Surrogate-model predictions for known or invented materials (not simulated directly)

When the (10-10) surface of LiPuUCo2O8 (P-3) is calculated with ML-r2SCAN+U+rVV10, the E_vac − E_VBM is 5.83 eV. We ran ML-r2SCAN+rVV10 on rhombohedral alumina(0001) covered by tetragonal tungsten disilicide (110) (remark: this method failed a lab check) and found that its work per unit area to separate the interface into two free surfaces is 1.26 J/m^2. We ran ML-r2SCAN on a (123̄2)-oriented Mn₃Ni surface (R3̄m) and found that its surface energy per unit area is 1.85 J/m^2. When In₀.₀₆₂₅Al₀.₂₅Ga₀.₆₈₇₅N/aluminum nitride, coherently strained to (0001)-oriented AlN is calculated with ML-HSE06 with spin–orbit coupling (remark: this method failed a lab check), the conduction band step from In₀.₀₆₂₅Al₀.₂₅Ga₀.₆₈₇₅N to AlN is 1.38 eV. When a-SiO₂/(Ti,Tc)Ox/a-HfO₂ (Ti:Tc = 75:25 in the interlayer) is calculated with ML-r2SCAN (remark: a learned potential made the glass; this method failed a lab check; the HfO2 is largely crystalline), the threshold voltage shift ΔVth is -0.243 V. We ran ML-r2SCAN with HSE06's shift on a-Hf₀.₆₁Sc₀.₂₄Ti₀.₁₅O₁.₈₈ (remark: a learned potential made the glass; this method failed a lab check) and found that its predicted band gap energy by the Tauc method is 4.40 eV. We ran ML-r2SCAN+rVV10 on SiBCNH₃Cl₅ (P2₁/m) and found that its mh is 6.4 mₑ. When Ba₂AgZnSn₂ (P4/mmm) is calculated with ML-r2SCAN, the formation enthalpy is -0.52 eV per atom.